Neural-network predictions for known or invented materials:

BaCaMnSe3 (Pnma) by ML-r2SCAN+rVV10 and HSE06 -> static k value 11.3
CuPd(110) on CdF2(110) (fluorite structure) by ML-r2SCAN+rVV10 with HSE06 band edges -> electron barrier height 1.09 eV
CaInBi (Cmcm) by ML-r2SCAN+rVV10 -> Drude plasma frequency 1.32 eV
non-crystalline (Al2O3)0.266(SrO)0.519(SiO2)0.215 by ML-r2SCAN+rVV10 (remark: a learned potential made the glass) -> modulus of elasticity 75 GPa
double-layer FeBi2Se4 by ML-r2SCAN+rVV10 (remark: this method failed a lab check) -> work of separation W_sep 0.303 J/m2
Ba2Sn3S8 (C2/m), Cr(Sn) by ML-r2SCAN with HSE06 band edges (remark: further charges may be stable) -> (0/+) defect level above the top of the valence band 0.56 eV
non-crystalline (Ta2O5)0.515(GeO2)0.485 by ML-r2SCAN+rVV10 (remark: a learned potential made the glass) -> modulus of elasticity 81 GPa
RbCs2LiGe3Si (Pc), (010) surface by ML-r2SCAN -> valence band maximum below the vacuum level 2.15 eV
interface between CoGa3 and ZnTe(001) by ML-r2SCAN with HSE06 band edges (remark: this method failed a lab check) -> electron barrier height 1.09 eV
CeWO5 (11-2) surface (C2/c) by ML-r2SCAN -> valence band maximum below the vacuum level 7.41 eV
non-crystalline Si0.89Al0.11O0.148N1.198 by ML-r2SCAN+rVV10 (remark: a learned potential made the glass) -> modulus of elasticity 242 GPa
CuAu(101) deposited on TiO2-terminated cubic perovskite-structured SrTiO3(001) by ML-r2SCAN+rVV10 (remark: this method failed a lab check) -> W_sep 1.01 J/m2
KNbO3/AgTaO3 interface, (001) orientation, at the in-plane lattice constant of KTaO3 by an ML model of a dielectric-dependent hybrid+SOC (remark: this method failed a lab check) -> CBO (AgTaO3 relative to KNbO3) 0.80 eV
amorphous Ta0.5Ti0.5O1.64N0.41/ML MoTe2 interface by ML-r2SCAN with hybrid band edges (remark: a learned potential made the glass; this method failed a lab check) -> conduction band offset (Ta0.5Ti0.5O1.64N0.41 relative to MoTe2) 0.00 eV
ordered In0.25Al1.75O3 (P-1), H(O), optimal growth conditions for forming the defect by ML-r2SCAN with HSE06 band edges (remark: further charges may be stable) -> midgap formation energy 1.65 eV
MgSiAs2 (I-42d), Al(Mg), optimal growth conditions for forming the defect by ML-r2SCAN with HSE06 band edges (remark: further charges may be stable) -> midgap formation energy 0.44 eV